Properties predicted by machine learning.

Q: What does ML-r2SCAN+rVV10 give for beryllium aluminium oxide(11-20) (space group R-3, rhombohedral)?
A: The ionization potential is 6.74 eV.

Task: estimate the ML-DFT (r2SCAN) result for Zr2CuN3(001) (space group P2/c, monoclinic).
Answer: ionization potential 4.94 eV

Task: estimate the ML-DFT (r2SCAN) result for the (130) surface of LiGaBr4 (space group I-4).
Answer: ionization potential 7.42 eV

Q: What does ML-DFT (r2SCAN) give for Li6In2Se7(10-2) (space group P2_1, monoclinic)?
A: The ionization potential is 5.36 eV.

Task: estimate the ML-DFT (r2SCAN) result for the (120) surface of MgGeN2 (space group Pna21).
Answer: ionization potential 4.85 eV

Q: What does ML-DFT (r2SCAN) give for the (001) surface of ZnTa2N4 (space group I-42d)?
A: The ionization potential is 5.14 eV.

Task: estimate the ML-DFT (r2SCAN) result for BaBeAlF7(11-1) (space group Pm, monoclinic).
Answer: ionization potential 9.12 eV

Task: estimate the ML-DFT (r2SCAN) result for VLiK2O4(11-2) (space group C2/m, monoclinic).
Answer: ionization potential 5.49 eV